Properties predicted by machine learning for known or invented materials:

Q: What does ML-r²SCAN with hybrid band edges give for the 4H-SiC–amorphous TiO0.8N0.8 interface (remark: a learned potential made the glass; this method failed a lab check)?
A: The electron barrier is -0.87 eV.

Task: estimate the ML-r²SCAN with hybrid band edges result for the Si3Ge–amorphous Tb0.5Ga0.5O0.91N0.39 interface (remark: a learned potential made the glass; this method failed a lab check; 4f levels left out).
Answer: electron barrier 0.91 eV

Task: estimate the ML-r²SCAN with hybrid band edges result for the 1L WSe2–amorphous B0.6Ta0.4O1.9 interface (remark: a learned potential made the glass; this method failed a lab check).
Answer: electron barrier 0.61 eV

Task: estimate the ML-r²SCAN with hybrid band edges result for the GaN–amorphous Nd0.7Al0.3O1.09N0.27 interface (remark: a learned potential made the glass; this method failed a lab check; 4f levels left out).
Answer: electron barrier 1.28 eV

Q: What does ML-r²SCAN with hybrid band edges give for the GaN–amorphous Y0.7Zr0.3O1.41N0.16 interface (remark: a learned potential made the glass; this method failed a lab check)?
A: The electron barrier is 1.35 eV.

Q: What does ML-r²SCAN with hybrid band edges give for the Si–amorphous HfGeO4 interface (remark: a learned potential made the glass; this method failed a lab check)?
A: The electron barrier is 1.07 eV.

Q: What does ML-r²SCAN with hybrid band edges give for the 1L WSe2–amorphous Zr0.8Sr0.2O1.8 interface (remark: a learned potential made the glass; this method failed a lab check)?
A: The electron barrier is 1.96 eV.

Q: What does ML-r²SCAN with hybrid band edges give for the 1L MoS2–amorphous GexZr1−xO2 (x = 0.6) interface (remark: a learned potential made the glass; this method failed a lab check)?
A: The electron barrier is 1.35 eV.

Task: estimate the ML-r²SCAN with hybrid band edges result for the 4H-SiC–amorphous Tb0.5Sc0.5O1.29N0.14 interface (remark: a learned potential made the glass; this method failed a lab check; 4f levels left out).
Answer: electron barrier 0.20 eV

Task: estimate the ML-r²SCAN with hybrid band edges result for the Si–amorphous Dy0.8Si0.2O1.6 interface (remark: a learned potential made the glass; this method failed a lab check; 4f levels left out).
Answer: electron barrier 1.90 eV

Task: estimate the ML-r²SCAN with hybrid band edges result for the 1L WSe2–amorphous Si0.8Mg0.2O1.8 interface (remark: a learned potential made the glass; this method failed a lab check).
Answer: electron barrier 2.08 eV

Q: What does ML-r²SCAN with hybrid band edges give for the Ge–amorphous SixHf1−xO2 (x = 0.9) interface (remark: a learned potential made the glass; this method failed a lab check)?
A: The electron barrier is 4.38 eV.

Task: estimate the ML-r²SCAN with hybrid band edges result for the Ge–amorphous CaO interface (remark: a learned potential made the glass; this method failed a lab check).
Answer: electron barrier 2.00 eV

Q: What does ML-r²SCAN with hybrid band edges give for the Ge–amorphous Al0.7B0.3O1.5 interface (remark: a learned potential made the glass; this method failed a lab check)?
A: The electron barrier is 3.44 eV.

Q: What does ML-r²SCAN with hybrid band edges give for the 1L MoTe2–amorphous Hf0.6Nb0.4O2.2 interface (remark: a learned potential made the glass; this method failed a lab check)?
A: The electron barrier is 0.54 eV.

Q: What does ML-r²SCAN with hybrid band edges, after melting in r²SCAN give for the 1L MoSe2–amorphous Y0.9Hf0.1O1.55 interface (remark: this method failed a lab check)?
A: The electron barrier is 2.98 eV.

Q: What does ML-r²SCAN with hybrid band edges give for the 4H-SiC–amorphous Ti0.7Si0.3O1.22N0.52 interface (remark: a learned potential made the glass; this method failed a lab check)?
A: The electron barrier is -0.28 eV.

Task: estimate the ML-r²SCAN with hybrid band edges result for the 4H-SiC–amorphous Zr0.8Zn0.2O1.1N0.47 interface (remark: a learned potential made the glass; this method failed a lab check).
Answer: electron barrier -0.26 eV

Q: What does ML-r²SCAN with hybrid band edges give for the 1L MoS2–amorphous B0.6Sc0.4O1.5 interface (remark: a learned potential made the glass; this method failed a lab check)?
A: The electron barrier is 2.83 eV.

Q: What does ML-r²SCAN with hybrid band edges give for the InSb–amorphous Ga2O3 interface (remark: a learned potential made the glass; this method failed a lab check)?
A: The electron barrier is 1.04 eV.

Task: estimate the ML-r²SCAN with hybrid band edges result for the GaN–amorphous Al0.9Ta0.1O1.6 interface (remark: a learned potential made the glass; this method failed a lab check).
Answer: electron barrier 2.61 eV

Task: estimate the ML-r²SCAN with hybrid band edges result for the Si–amorphous Al0.7Ga0.3O1.5 interface (remark: a learned potential made the glass; this method failed a lab check).
Answer: electron barrier 0.68 eV

Task: estimate the ML-r²SCAN with hybrid band edges result for the InAs–amorphous Ge0.9Al0.1O1.95 interface (remark: a learned potential made the glass; this method failed a lab check).
Answer: electron barrier 2.35 eV

Q: What does ML-r²SCAN with hybrid band edges give for the 4H-SiC–amorphous Lu0.8Hf0.2O1.6 interface (remark: a learned potential made the glass; this method failed a lab check)?
A: The electron barrier is 0.19 eV.